Within ML-r2SCAN, Ce1 Na8 O6 in No. 149 (T = 300 K) is found to have a lattice thermal conductivity κ_pure of isotopically pure material of 2.8 W m-1 K-1.

silicon(001) covered by cobalt arsenide, with Hf segregated at the interface was studied in ML-r2SCAN, where its specific interface energy γ_i equals 0.6 J/m^2.

Within ML-r2SCAN, crystalline Ti3TaC4 on amorphous HfO2 with 4.5 O/nm² between them (remark: a learned potential made the glass; this method failed a lab check) is found to have an EWF of 3.7 eV.

Zr5Sc10Nb5Ge2 in C2/m was studied in ML-r²SCAN, quasi-harmonic to first order, where its mean linear thermal expansion coefficient at 300 K from r2SCAN equals 9 ppm/°C.

Mg16 Se14 Te4 Th1 in No. 2 was studied in ML-r2SCAN, where its direction-averaged coefficient of linear thermal expansion (CLTE) at 300 K equals 12 ppm/°C.

Within ML-r²SCAN+rVV10, zinc silicon bismuth oxide glass (Zn0.36Si0.32Bi0.32O1.48) (remark: a learned potential made the glass) is found to have a formation energy per atom (E_form) of -2.0 eV atom⁻¹.

The S_{N} defect in Al1 Ca3 N3 in No. 14 was studied in ML-r²SCAN with HSE06 band edges (remark: further charges may be stable), where its charge-state transition level (+/0) referenced to the VBM equals 3.5 eV.

The (101) surface of Ba2YAl3O8 in P4/mmm (from the bulk band edges) was studied in ML-HSE06, where its ionisation energy equals 5.5 eV.